Approximate values: calculated results with some random noise added.

According to approximate HSE06, the 3D migration barrier for interstitial Ni diffusion in zinc-blende BN (F-43m, net charge 0) equals about 1.2 eV.
What does approximate HSE06 give for the energy for As-site substitution in the Al0.5Ga0.5As interior with respect to the main interfacial site of the Te-on-As substitutional defect at the interface of Al0.5Ga0.5As on (001)-oriented GaAs (2D concentration of 1.56×10¹⁴ atoms per cm²)? -0.07 eV.
What does approximate r2SCAN give for the 3D migration barrier of interstitial B diffusion in tetragonal SrTiO3 (I4/mcm, triply positive)? 1.85 eV.
The entry for Al on Si's site next to interstitial Li in diamond cubic Si (Fd-3m) records the approximate HSE06 binding energy for neutral pair from neutral constituents (positive means attraction) as 1.86 eV.
The approximate r2SCAN value of the ΔE (replacing Si in Si0.75Ge0.25 atomic layer 6, with respect to the main interface site) for substitutional Sb on Ge or Si sites at the Si/Si0.75Ge0.25(001) heterointerface (2D concentration of 1.66×10¹⁴ atoms per cm²) (remark: the alloy is an ordered stand-in) is about 0.09 eV.
With approximate HSE06 + SOC, the Ev(In0.3125Ga0.6875As) - Ev(In0.5625Ga0.4375As) for In0.3125Ga0.6875As/In0.5625Ga0.4375As on InP(001) is 0.11 eV.
For the binding energy for neutral pair from neutral constituents (positive means attraction) for substitutional F on the O site complexed with substitutional N on the O site (F_O–N_O) in ordered Hf0.5Zr0.5O2 (Pc, modeled as an ordered alloy), the approximate HSE06 value is 3.33 eV.
We consider S on a lattice site complexed with interstitial C (S_C–C_i) in C (Fd-3m) (remark: the host may rearrange around S_C–C_i(0)), for which the approximate HSE06 binding energy for neutral pair from neutral constituents (positive means attraction) is 5.9 eV.
If approximate r2SCAN (Ansatz, on VASP's structure, k points: 4) is used for Si-site S at the junction of amorphous Ti0.50Si0.50 with Si (sample no. 11, layer 2, site no. 3, local environment: 3 Ti, 3 Si), the resulting change in electron Schottky barrier height is about 0.01 eV.
In the approximate HSE06 description of substitutional Sn on the Hf site complexed with substitutional W on the Hf site (Sn_Hf–W_Hf) in monoclinic HfO2, the binding energy for neutral pair from neutral constituents (positive means attraction) is about 0.0 eV.
In approximate HSE06, the binding energy for B_Mg⁺ + Ti_Mg⁺ ⇌ (B_Mg–Ti_Mg)²⁺ (positive means attraction) associated with substitutional B on the Mg site complexed with substitutional Ti on the Mg site (B_Mg–Ti_Mg) in MgO (Fm-3m) (remark: B_Mg–Ti_Mg can rearrange into a lower defect) is about 0.0 eV.
The approximate r2SCAN prediction for the highest saddle-point energy for solute jumps of vacancy-assisted diffusion of substitutional Si on Ir sites in fcc Ir (Fm-3m) is about 0.06 eV.
With the approximate r2SCAN functional, the shift of the VBO and CBO (Al0.25Ga0.75As − GaAs) for the P-on-As substitutional defect at the interface of Al0.25Ga0.75As on (001)-oriented GaAs (2D concentration of 0.78×10¹⁴ atoms per cm²) works out to about 0.0 eV.
Property: interfacial segregation energy relative to bulk In0.5Al0.5As; system: Ge in place of Al or In at the interface of In0.5Al0.5As on InP(001) (0.72×10¹⁴ per cm²); approximate r2SCAN value: -0.06 eV.
